Properties predicted by machine learning for real and hypothetical materials (not first-principles results):

Compound & Symmetry & System & Method & Remark & (+/0) donor level above the valence band [eV] \\
\hline
AgScSe2 & P-3m1 & Sr on Ag's site & ML-r2SCAN with HSE06 band edges & further charges may be stable & 1.46 \\